Estimates for ideal, clean interfaces

cubic LiZn(111)/monoclinic Ba2Bi2O5(10-1) interface
functional: estimated r²SCAN+rVV10
remark: this method failed a lab check: work of separation
work of separation: 1.14 J/m²

cubic CuBr(110)/cubic ZnGa2O4(100) interface
functional: estimated r²SCAN+rVV10
work of separation: 1.08 J/m²

Pd(111) on CaTiO3(001) (orthorhombic perovskite structure)
functional: estimated r²SCAN+rVV10
remark: this method failed a lab check: a work of adhesion's change between two substrates
work of separation: 1.18 J/m²

Pnma PtSi(100) on Cmcm NiB(010)
functional: estimated r²SCAN+rVV10
work of separation: 2.75 J/m²